Estimates, from a fitted model

# ML-estimated melting point T_m [kelvin]; ML-estimated bulk modulus [gigapascals]; ML-estimated indentation hardness [GPa]
B<sub>3</sub>Bi<sub>3</sub>CO<sub>10</sub>: 1115 67 4.4
P<sub>2</sub>Te<sub>2</sub>S: 632 26 1.5
Cs<sub>2</sub>Ho<sub>2</sub>CO<sub>2</sub>: 1475 47 4.3
stannite Cu<sub>2</sub>FeSnTe<sub>4</sub>: 904 49 2.1
AlTlS<sub>2</sub>: 1148 33 1.2
CoTiF<sub>6</sub>: 941 15 3.3
KCaF<sub>3</sub> (potassium calcium fluoride): 1409 50 0.9
DySc<sub>3</sub>: 1621 51 0.74
Cs2CF6: 533 13 0.67
AgAlCr4S8: 1582 90 5.2
Gd<sub>2</sub>Sb<sub>12</sub>Se<sub>12</sub>S<sub>9</sub>: 945 36 1.1
InCoO<sub>3</sub>: 1810 200 12
BSeCN: 616 17 3.7
Al<sub>3</sub>GeH<sub>13</sub>: 401 12 2.5
CaS2: 1404 62 3.6
Na<sub>13</sub>La<sub>3</sub>Zn<sub>2</sub>Br<sub>26</sub>: 754 18 0.74
Rb5MnBr7: 823 16 0.30
CuTiO<sub>3</sub> (copper titanate): 1680 90 6.7
NaSeTiN: 1435 67 3.4
Li<sub>2</sub>Pt<sub>3</sub>C<sub>14</sub>S<sub>6</sub>O<sub>10</sub>: 664 16 2.7
Co(TcO<sub>4</sub>)<sub>2</sub>: 950 33 3.8
In<sub>3</sub>Se<sub>8</sub>Au<sub>3</sub>: 904 28 1.3
Mn3CuP2: 1293 100 5.5
CaGe<sub>2</sub>S<sub>6</sub>Sr: 1161 40 3.0
KBi1.7Fe0.3: 794 24 1.3
VGe2: 1442 130 7.1
ZnTe<sub>2</sub> (I4/mcm, No. 140): 976 47 2.0
Ca<sub>3</sub>MoO<sub>6</sub>: 2280 120 6.3
Cd<sub>3</sub>Sn: 486 51 0.55
Sr<sub>2</sub>H<sub>3</sub>Br: 1193 37 2.5
Ag<sub>0.06</sub>Mg<sub>0.94</sub>Te<sub>2</sub>O<sub>5</sub>: 1102 58 4.4
AlCrCuAs2O9: 1367 80 7.7